ML-DFT-r2SCAN gives a (111) slab of orthorhombic Hf2CuAl in Amm2 an E_surf of 1.9 J/m^2.

ML-r²SCAN+D4 predicts that a (211) slab of tetragonal TbBi2O4Br in P4/mmm has an E_surf of 0.8 J/m^2.

ML-DFT-r2SCAN gives a (11-1) slab of monoclinic Ca5LaN4 in C2/m an E_surf of 0.7 J/m^2.

ML-DFT-r2SCAN predicts that a (121) slab of tetragonal Li4MgS3 in I41/a has an E_surf of 0.5 J/m^2.